Estimates for ideal, clean interfaces

At the ML-predicted r2SCAN+rVV10 level, ScRh3 (110) on Ba3SnO (110) shows a work of separation W_sep of 1.79 J/m^2.
According to ML-predicted r2SCAN+rVV10, V (100) on BaAgSb (10-10) (remark: this method failed a lab check: work of separation) has a work of separation W_sep of 1.34 J/m^2.